Estimates from a network trained on simulations for real and hypothetical materials.

Calculations on the interface between PdCu3 and AlGaN2 (0001) with ML-r2SCAN yield an interface energy of 1.48 J/m².
Calculations on the interface between Au2Ga and Si (110), with Y segregation with ML-r2SCAN yield an interface energy of -0.01 J/m².
Calculations on the interface between IrGa and AlSb (110) with ML-r2SCAN yield an interface energy of 0.20 J/m².
With ML-r2SCAN, we obtain for the interface between V3Pt and AlGaN2 (0001) an interface energy of 1.01 J/m².
Calculations on the interface between VAu2 and GaAs (100) with ML-r2SCAN yield an interface energy of 0.79 J/m².
With ML-r2SCAN, we obtain for the interface between Cu and AlAs (110) an interface energy of 1.20 J/m².
With ML-r2SCAN, we obtain for the interface between RhIn and Si (100), with Pt segregation an interface energy of -0.14 J/m².
With ML-r2SCAN, we obtain for the interface between ZrN and In2AsP (001) an interface energy of 1.26 J/m².
Calculations on the interface between YGa2 and InP (100) with ML-r2SCAN yield an interface energy of -0.15 J/m².
Calculations on Eu on InAlP2(001) with ML-r2SCAN yield an interface energy of -2.60 J/m².
Calculations on Ti5Sn3 on Si(001), with segregated Zn with ML-r2SCAN yield an interface energy of 0.23 J/m².
With ML-r2SCAN, we obtain for AuGa on BeTe(110) an interface energy of 0.73 J/m².